Rough figures, taken from calculations and perturbed at random

| formula | case | functional | remark | ε(+1/-1) referenced to the valence band edge [eV] |
|---|---|---|---|---|
| crystalline InGaZnO4, with Ga and Zn ordered in rows | nearest-neighbour configuration of substitutional Ga on the Zn site and the V_In defect | approximate HSE06 | the host may rearrange around Ga_Zn–v_In(+1); Ga_Zn–v_In can rearrange into a lower defect | 0.59 |